Neural-network predictions for materials that may not exist (not calculations).

[ML-BEEF-vdW, on RPBE's structures] MgTa5Mn4Pt4 (11-21) (space group P3m1, No. 156): H adsorption energy (BEEF-vdW) = -0.79 eV
[an ML model of the study of adsorption in HSE06 (starting from r2SCAN's structures)] V4Ti3N6 (space group R-3m), (0001) surface: Cl adsorption energy (HSE06) = -1.66 eV
[ML-DFT (r2SCAN)] Ba2Au3In5 (space group Cmc2_1, No. 36): plasma energy ħω_p = 3.13 eV
[ML-r2SCAN+rVV10] 2L-SnBi2Te4 (remark: this method failed a lab check): energy per unit area required to separate the layers = 0.310 J m⁻²
[ML-DFT (r2SCAN)] Ca3Ge4Al4 (space group Immm, No. 71): plasma energy ħω_p = 3.33 eV
[ML-DFT (r2SCAN)] Sr2In2O5 (space group C2/m): high-frequency dielectric constant ε_∞ (r2SCAN) = 3.94
[ML-DFT (r2SCAN)] PrTa3Nb2 (110) (space group Cmmm, No. 65): electron work function = 3.15 eV
[ML-DFT (r2SCAN)] Ta2CoH6 (space group I4/mmm, No. 139): shear modulus G = 59 GPa
[ML-DFT (r2SCAN)] amorphous Mg34.2Si12O44.6N9.1 (remark: a learned potential made the glass): estimated band gap including tail states = 3.01 eV
[ML-r2SCAN+rVV10 with HSE06 band edges] LaAlO3(11-20) (R-3c) on GaAs(111)B (F-43m), fit 3: valence band offset ΔE_v (positive if lower in GaAs) = -3.28 eV
[ML-DFT (r2SCAN)] MgTaO (001) (space group P4/nmm, No. 129): electron work function = 2.20 eV
[ML-r2SCAN+rVV10] BeSbAs (space group R3m, No. 160): estimated bandgap = 0.00 eV
[ML-hybrid DFT (HSE06)] amorphous Si-Y-Ta-O (cation ratio Si:Y:Ta = 78:14:8) (remark: a learned potential made the glass): estimated band gap including tail states = 5.58 eV
[ML-DFT (r2SCAN)] BaAg4In2 (space group I4/mcm, No. 140): shear modulus G = 19.9 GPa
[ML-hybrid DFT (HSE06)] HoD3-type terbium trihydride (10-11), from the bulk band edges (remark: 4f levels left out): valence band maximum below the vacuum level = 4.33 eV
[ML-hybrid DFT (HSE06)] YbBiO4 (space group P2/c): estimated bandgap = 1.90 eV